A fitted model's guesses (not calculations):

formula & symmetry & system & method & remark & result \\
\hline
orthorhombic calcium sulfate & Cmcm & N_O defect & ML-DD-RSH-CAM & further charges may be stable & charge-state transition level (-/0) referenced to the VBM 5.12 eV \\
bilayer Ca(OH)2(H2O) & - & - & ML-r2SCAN+rVV10 & this method failed a lab check & reversible work of separation per unit interface area 0.580 J m⁻² \\
NbHfZnYOx glass (Nb:Hf:Zn:Y = 33:29:27:11) & - & - & ML-DFT (r2SCAN) & a learned potential made the glass & DC dielectric constant 20.1 \\
tetragonal La₄CuGa₃ & P4/mmm & - & ML-DFT (r2SCAN) & - & G 24.9 GPa \\
AgMg(110) bonded to BaF₂(110) & - & - & ML-r2SCAN+rVV10 & this method failed a lab check & interfacial cleavage energy 0.56 J m⁻² \\
TaGe2 on GaP(001) & - & - & ML-r2SCAN with HSE06 band edges & this method failed a lab check & electron injection barrier 1.18 eV \\
triclinic Zn₂Mn(PO₄)₂ & P1̄ & - & ML-r2SCAN+U & - & G 33.4 GPa \\
tetragonal Zr₅MoZn₄ & P4/mmm & - & ML-DFT (r2SCAN) & - & G 43.8 GPa \\
a-SiO₂/a-HfO₂ heterostructure with a ternary oxide interlayer of 50 cation% Ga and 50 cation% Sr & - & - & ML-DFT (r2SCAN) & a learned potential made the glass; this method failed a lab check; the HfO2 is largely crystalline & ΔV_th -0.619 V \\
Mg4H30C27S2N12 & P-1 & (11-2) surface, from the bulk band edges & ML-hybrid DFT (HSE06) & - & valence band maximum below the vacuum level 6.45 eV \\
trigonal Bi₂TeSCl₂ & P3m1 & - & ML-r2SCAN+rVV10 & - & conduction-band effective mass 0.34 m_0 \\
rhombohedral MgB₉N(101̄1) grown on α2-Ti₃Al(0001) & - & - & ML-r2SCAN+rVV10 & this method failed a lab check & work of separation (WoS) 4.49 J m⁻² \\
tetragonal Fe₂Rh₄ZnIn & P4/mmm & - & ML-DFT (r2SCAN) & - & bulk modulus 202 GPa \\
YNi₃/GaN(101̄0) interface & - & - & ML-DFT (r2SCAN) & - & γ_int 0.67 J m⁻² \\
orthorhombic YbPtGaAl & Pnma & - & ML-DFT (r2SCAN) & - & bulk modulus 96 GPa \\
AgCd2YS4 & I-42m & (102) surface & ML-r2SCAN+rVV10 & - & valence band maximum below the vacuum level 5.91 eV \\
triclinic Li₄Ta₃Nb₉O₃₂ & P1 & Si_Li defect, in the growth that favours it most & ML-r2SCAN with HSE06 band edges & further charges may be stable & formation energy for E_F in the middle of the band gap -2.18 eV \\
Fe₃Bi/amorphous HfO₂ gate stack, interfacial oxygen 7 nm⁻² & - & - & ML-DFT (r2SCAN) & a learned potential made the glass; this method failed a lab check & metal gate effective work function 4.87 eV \\
WNi₄/GaP(100) interface & - & - & ML-DFT (r2SCAN) & - & γ_int 0.43 J m⁻² \\
monoclinic MgV₅Rh₂S₁₀ & P2₁ & - & ML-DFT (r2SCAN) & - & formation energy -1.11 eV per atom \\
monoclinic Ca₂CuGa₃ & C2 & - & ML-DFT (r2SCAN) & - & bulk modulus 59 GPa \\
V₃Ir/Si(100) interface & - & - & ML-r2SCAN with HSE06 band edges & this method failed a lab check & electron injection barrier 0.55 eV \\
TaCoIr2 & P4/mmm & (100) surface & ML-RPBE & - & N adsorption energy (RPBE) -0.84 eV \\
GeSiSe3 & Ibam & - & ML-rev-vdW-DF2 & - & formation energy -0.28 eV per atom \\